compound	functional	remark	result
In<sub>0.125</sub>Al<sub>0.875</sub>As<sub>0.375</sub>P<sub>0.625</sub>/In<sub>x</sub>Al<sub>1−x</sub>P (x = 0.125) heterojunction on a (001) GaAs substrate	ML-HSE06 + SOC	this method failed a lab check	conduction band discontinuity ΔE<sub>c</sub> (positive if higher in In<sub>0.125</sub>Al<sub>0.875</sub>P) -0.1 eV
ZnS<sub>1−x</sub>Te<sub>x</sub> (x = 0.5625)/Ge heterojunction on a (001) InP substrate	ML-HSE06 + SOC	this method failed a lab check	conduction band discontinuity ΔE<sub>c</sub> (positive if higher in Ge) -0.7 eV
In<sub>x</sub>Al<sub>1−x</sub>As (x = 0.5)/AlAs<sub>1−x</sub>Sb<sub>x</sub> (x = 0.5) heterojunction on a (001) InP substrate	ML-HSE06 + SOC	this method failed a lab check	conduction band discontinuity ΔE<sub>c</sub> (positive if higher in AlAs<sub>0.5</sub>Sb<sub>0.5</sub>) 0.4 eV
Al<sub>0.5</sub>Ga<sub>0.5</sub>As<sub>0.625</sub>Sb<sub>0.375</sub>/In<sub>x</sub>Ga<sub>1−x</sub>P (x = 0.9375) heterojunction on a (110) InP substrate	ML-HSE06 + SOC	this method failed a lab check	conduction band discontinuity ΔE<sub>c</sub> (positive if higher in In<sub>0.9375</sub>Ga<sub>0.0625</sub>P) -0.6 eV